Output of a DFT surrogate (not simulated directly)

ML-r2SCAN run on Ca2Ce2Cd2FeRh (space group R-3m) finished: absorption of a small sphere in water (400 to 700 nm) = 21.4 μm²/μm³
ML-r2SCAN run on Ag2TePt2Pb3 (space group #7) finished: absorption of a small sphere in water (400 to 700 nm) = 14.1 μm²/μm³
ML-r2SCAN run on Hf3Zr2Sb2 (space group #12) finished: absorption of a small sphere in water (400 to 700 nm) = 14.1 μm²/μm³
ML-r2SCAN run on La2Nb3Si4 (space group #14) finished: absorption of a small sphere in water (400 to 700 nm) = 13.1 μm²/μm³